These calculated values have been blurred a little, so none is exact

{"compound": "rutile SnO2", "space_group": "P42/mnm", "system": "F on O's site next to N on O's site", "method": "approximate HSE06", "binding energy (positive if they attract) (F_O(+1) + N_O(-1) → F_O–N_O(0)) [eV]": 1.08}
{"compound": "diamond-cubic germanium", "system": "O in an interstitial position paired with H in an interstitial position", "method": "approximate HSE06", "binding energy (positive if they attract) (between neutral defects) [eV]": 0.94}
{"compound": "wurtzite gallium(III) nitride", "system": "Mn dopant on a Ga site paired with a Cd dopant on a Ga site", "method": "approximate HSE06", "binding energy (positive if they attract) (Cd_Ga(-1) + Mn_Ga(+1) → Cd_Ga–Mn_Ga(0)) [eV]": 0.66}
{"compound": "cubic Sc2O3", "space_group": "Ia-3", "system": "vacancy of O next to a vacancy of O", "method": "approximate HSE06", "binding energy (positive if they attract) (v_O(+1) + v_O(+2) → v_O–v_O(+3)) [eV]": -0.32}
{"compound": "zinc blende Si0.5Ge0.5", "space_group": "F-43m, cubic", "system": "H in an interstitial position paired with a B dopant on a Ge site, ordered alloy structure", "method": "approximate HSE06", "binding energy (positive if they attract) (B_Ge(-1) + H_i(-1) → B_Ge–H_i(-2)) [eV]": -0.05}
{"compound": "zinc blende boron arsenide", "system": "B vacancy paired with a Si dopant on a B site", "method": "approximate HSE06", "binding energy (positive if they attract) (Si_B(+1) + v_B(0) → Si_B–v_B(+1)) [eV]": 0.37}
{"compound": "wurtzite zinc(II) oxide", "space_group": "P6_3mc, hexagonal", "system": "H in an interstitial position paired with an Al dopant on a Zn site", "method": "approximate HSE06", "binding energy (positive if they attract) (between neutral defects) [eV]": -0.23}
{"compound": "wurtzite AlN", "space_group": "P63mc", "system": "C on N's site next to Zn on Al's site", "method": "approximate HSE06", "remark": "C_N–Zn_Al(+4) can rearrange into a lower defect; C_N–Zn_Al(+4) may not be converged; C_N(+4) may not be converged", "binding energy (positive if they attract) (C_N(+4) + Zn_Al(0) → C_N–Zn_Al(+4)) [eV]": 3.22}
{"compound": "monoclinic zirconium dioxide", "system": "H in an interstitial position paired with a Cl dopant on an O site", "method": "approximate HSE06", "binding energy (positive if they attract) (Fermi level at mid-gap) [eV]": 0.6}
{"compound": "4H-silicon carbide", "space_group": "P6_3mc, hexagonal", "system": "C interstitial paired with a vanadium dopant on a Si site", "method": "approximate HSE06", "binding energy (positive if they attract) (vanadium_Si(0) + C_i(+1) → vanadium_Si–C_i(+1)) [eV]": 2.21}
{"compound": "2H-MoS2", "space_group": "P63/mmc", "system": "N on S's site next to Ta on Mo's site", "method": "approximate HSE06", "binding energy (positive if they attract) (Fermi level at the conduction band's bottom) [eV]": -0.53}
{"compound": "bixbyite In2O3", "space_group": "Ia-3", "system": "C on O's site next to interstitial H", "method": "approximate HSE06", "remark": "C_O–H_i(+7) may not be converged; C_O(+6) may not be converged", "binding energy (positive if they attract) (Fermi level at the host's own trapped hole's level) [eV]": -1.47}
{"compound": "rutile germania", "space_group": "P4_2/mnm, tetragonal", "system": "Ge vacancy paired with a Si dopant on a Ge site", "method": "approximate HSE06", "remark": "Si_Ge–v_Ge(-4) may not be converged; Si_Ge–v_Ge can rearrange into a lower defect; v_Ge(-4) may not be converged; v_Ge can rearrange into a lower defect", "binding energy (positive if they attract) (Si_Ge(0) + v_Ge(-4) → Si_Ge–v_Ge(-4)) [eV]": 0.34}
{"compound": "low quartz (silicon dioxide)", "system": "Li in an interstitial position paired with an Al dopant on a Si site", "method": "approximate HSE06", "remark": "some electrons of Al_Si–Li_i(-2) may be the host's own; the host may rearrange around Li_i(-1)", "binding energy (positive if they attract) (Fermi level at the conduction band's bottom) [eV]": -0.76}
{"compound": "2H-WSe2", "space_group": "P63/mmc", "system": "P on Se's site next to Ta on W's site", "method": "approximate HSE06", "binding energy (positive if they attract) (P_Se(-1) + Ta_W(-1) → P_Se–Ta_W(-2)) [eV]": -0.88}
{"compound": "monoclinic HfO2", "space_group": "P21/c", "system": "F on O's site next to a vacancy of O", "method": "approximate HSE06", "binding energy (positive if they attract) (Fermi level at mid-gap) [eV]": -0.25}
{"compound": "diamond cubic Si", "space_group": "Fd-3m", "system": "Al on Si's site next to Al on Si's site", "method": "approximate HSE06", "binding energy (positive if they attract) (Al_Si(-1) + Al_Si(-1) → Al_Si–Al_Si(-2)) [eV]": -1.09}
{"compound": "α-aluminum oxide", "space_group": "R-3c, rhombohedral", "system": "Si dopant on an Al site paired with a Ca dopant on an Al site", "method": "approximate HSE06", "remark": "some electrons of Ca_Al–Si_Al(-4) may be the host's own; the host may rearrange around Ca_Al–Si_Al(-4); some electrons of Si_Al(-3) may be the host's own", "binding energy (positive if they attract) (Ca_Al(-1) + Si_Al(-3) → Ca_Al–Si_Al(-4)) [eV]": -0.42}
{"compound": "zinc blende gallium(III) arsenide", "system": "As vacancy paired with a C dopant on an As site", "method": "approximate HSE06", "remark": "v_As can rearrange into a lower defect", "binding energy (positive if they attract) (between neutral defects) [eV]": 1.59}
{"compound": "hafnon (hafnium orthosilicate)", "system": "Si-on-Hf antisite paired with a La dopant on a Hf site", "method": "approximate HSE06", "binding energy (positive if they attract) (Fermi level at mid-gap) [eV]": 0.49}
{"compound": "hexagonal lanthana", "space_group": "P-3m1, trigonal", "system": "Y dopant on a La site paired with a Si dopant on a La site", "method": "approximate HSE06", "binding energy (positive if they attract) (between neutral defects) [eV]": -0.41}
{"compound": "β-gallium(III) oxide", "system": "Hf dopant on a Ga site paired with a C dopant on an O site", "method": "approximate HSE06", "binding energy (positive if they attract) (C_O(0) + Hf_Ga(+1) → C_O–Hf_Ga(+1)) [eV]": -0.53}
{"compound": "sinoite (disilicon dinitride oxide)", "system": "O-on-N antisite paired with a F dopant on an O site", "method": "approximate HSE06", "binding energy (positive if they attract) (F_O(-1) + O_N(+1) → F_O–O_N(0)) [eV]": 1.7}
{"compound": "rhombohedral LAO", "space_group": "R-3c, rhombohedral", "system": "O vacancy paired with a La vacancy", "method": "approximate HSE06", "binding energy (positive if they attract) (v_La(-3) + v_O(0) → v_La–v_O(-3)) [eV]": -0.01}